A fitted model's guesses for known or invented materials (not first-principles results).

At the ML model of a dielectric-dependent hybrid+SOC level, NaSbO3/SrGeO3 on GdScO3(001) (remark: this method failed a lab check) shows a hole barrier from NaSbO3 into SrGeO3 of -0.8 eV. According to an ML model of a dielectric-dependent hybrid+SOC, β-Al0.75Ga1.25O3/β-AlGaO3 on β-Ga2O3(010) (remark: this method failed a lab check) has a hole barrier from β-Al0.75Ga1.25O3 into β-AlGaO3 of 0.0 eV. According to an ML model of a dielectric-dependent hybrid+SOC, the NaSb0.75Ta0.25O3/SrSn0.75Hf0.25O3 heterojunction (substrate: SrSn0.5Ti0.5O3(001)) (remark: this method failed a lab check) has a hole barrier from NaTa0.25Sb0.75O3 into SrHf0.25Sn0.75O3 of 0.0 eV. According to an ML model of a dielectric-dependent hybrid+SOC, the Ba0.5Sr0.5Hf0.5Sn0.5O3/Sr0.5Ba0.5ZrO3 heterojunction (substrate: SrHf0.75Ti0.25O3(001)) (remark: this method failed a lab check) has a hole barrier from Ba0.5Sr0.5Hf0.5Sn0.5O3 into Ba0.5Sr0.5ZrO3 of -0.2 eV. At the ML model of a dielectric-dependent hybrid+SOC level, La0.5Y0.5LuO3/LaLuO3 on Ba0.5Pb0.5SnO3(001) (remark: this method failed a lab check) shows a hole barrier from La0.5Y0.5LuO3 into LaLuO3 of 0.0 eV. According to an ML model of a dielectric-dependent hybrid+SOC, the β-Al1.25In0.5Ga0.25O3/β-AlGa0.5In0.5O3 heterojunction (substrate: β-Al1.25In0.25Ga0.5O3(−201)) (remark: this method failed a lab check) has a hole barrier from β-Al1.25In0.5Ga0.25O3 into β-AlIn0.5Ga0.5O3 of -0.1 eV. According to an ML model of a dielectric-dependent hybrid+SOC, the β-Al1.25In0.5Ga0.25O3/β-In0.25Al0.75GaO3 heterojunction (substrate: β-Ga2O3(−201)) (remark: this method failed a lab check) has a hole barrier from β-Al1.25In0.5Ga0.25O3 into β-Al0.75In0.25GaO3 of 0.1 eV. According to an ML model of a dielectric-dependent hybrid+SOC, β-Al1.25In0.25Ga0.5O3/β-Al0.75Ga1.25O3 on β-Al0.5In0.25Ga1.25O3(001) (remark: this method failed a lab check) has a hole barrier from β-Al1.25In0.25Ga0.5O3 into β-Al0.75Ga1.25O3 of -0.2 eV. According to an ML model of a dielectric-dependent hybrid+SOC, the PbGe0.75Ti0.25O3/NaSbO3 heterojunction (substrate: NdGaO3(001)) (remark: this method failed a lab check) has a hole barrier from PbTi0.25Ge0.75O3 into NaSbO3 of 1.8 eV. According to an ML model of a dielectric-dependent hybrid+SOC, the β-Ga0.75Al1.25O3/β-Ga2O3 heterojunction (substrate: β-Al1.5Ga0.5O3(010)) (remark: this method failed a lab check) has a hole barrier from β-Al1.25Ga0.75O3 into β-Ga2O3 of -0.1 eV. At the ML model of a dielectric-dependent hybrid+SOC level, the PbHfO3/Pb0.5Sr0.5HfO3 heterojunction (substrate: Ba0.5Pb0.5Sn0.5Ti0.5O3(001)) (remark: this method failed a lab check) shows a hole barrier from PbHfO3 into Sr0.5Pb0.5HfO3 of 0.0 eV. At the ML model of a dielectric-dependent hybrid+SOC level, K0.5Na0.5SbO3/Ba0.5Pb0.5TiO3 on PrScO3(001) (remark: this method failed a lab check) shows a hole barrier from K0.5Na0.5SbO3 into Ba0.5Pb0.5TiO3 of -1.2 eV. At the ML model of a dielectric-dependent hybrid+SOC level, the LaGa0.25Al0.75O3/KTaO3 heterojunction (substrate: Sr0.5Pb0.5Zr0.5Ti0.5O3(001)) (remark: this method failed a lab check) shows a hole barrier from LaAl0.75Ga0.25O3 into KTaO3 of 0.1 eV. At the ML model of a dielectric-dependent hybrid+SOC level, BiInO3/SrHfO3 on SrTiO3(001) (remark: this method failed a lab check) shows a hole barrier from BiInO3 into SrHfO3 of 1.2 eV. At the ML model of a dielectric-dependent hybrid+SOC level, the NaSbO3/KTaO3 heterojunction (substrate: PbGeO3(001)) (remark: this method failed a lab check) shows a hole barrier from NaSbO3 into KTaO3 of -0.6 eV. At the ML model of a dielectric-dependent hybrid+SOC level, the PbTiO3/NaNbO3 heterojunction (substrate: BiAl0.75Sc0.25O3(001)) (remark: this method failed a lab check) shows a hole barrier from PbTiO3 into NaNbO3 of 1.5 eV. According to an ML model of a dielectric-dependent hybrid+SOC, Sr0.5Pb0.5SnO3/BiGa0.25Sc0.75O3 on SrTiO3(001) (remark: this method failed a lab check) has a hole barrier from Sr0.5Pb0.5SnO3 into BiGa0.25Sc0.75O3 of -0.3 eV. According to an ML model of a dielectric-dependent hybrid+SOC, the SrHf0.75Zr0.25O3/Ca0.5Pb0.5Sn0.75Ge0.25O3 heterojunction (substrate: SrTiO3(001)) (remark: this method failed a lab check) has a hole barrier from SrZr0.25Hf0.75O3 into Ca0.5Pb0.5Sn0.75Ge0.25O3 of -1.2 eV. At the ML model of a dielectric-dependent hybrid+SOC level, the BaSnO3/LaScO3 heterojunction (substrate: BiInO3(001)) (remark: this method failed a lab check) shows a hole barrier from BaSnO3 into LaScO3 of -0.5 eV. According to an ML model of a dielectric-dependent hybrid+SOC, the β-Al0.25In0.25Ga1.5O3/β-AlGa0.75In0.25O3 heterojunction (substrate: β-Al0.25Ga1.75O3(010)) (remark: this method failed a lab check) has a hole barrier from β-Al0.25In0.25Ga1.5O3 into β-AlIn0.25Ga0.75O3 of 0.1 eV. At the ML model of a dielectric-dependent hybrid+SOC level, NaSbO3/NaTaO3 on LaScO3(001) (remark: this method failed a lab check) shows a hole barrier from NaSbO3 into NaTaO3 of -0.3 eV. According to an ML model of a dielectric-dependent hybrid+SOC, the BaZrO3/PbSnO3 heterojunction (substrate: BaZrO3(001)) (remark: this method failed a lab check) has a hole barrier from BaZrO3 into PbSnO3 of -0.7 eV. According to an ML model of a dielectric-dependent hybrid+SOC, the NaSbO3/KNb0.5Ta0.5O3 heterojunction (substrate: SrTiO3(001)) (remark: this method failed a lab check) has a hole barrier from NaSbO3 into KTa0.5Nb0.5O3 of -0.7 eV. According to an ML model of a dielectric-dependent hybrid+SOC, the Pb0.5Ca0.5SnO3/LaSc0.5Ga0.5O3 heterojunction (substrate: SrTiO3(001)) (remark: this method failed a lab check) has a hole barrier from Ca0.5Pb0.5SnO3 into LaGa0.5Sc0.5O3 of 0.9 eV.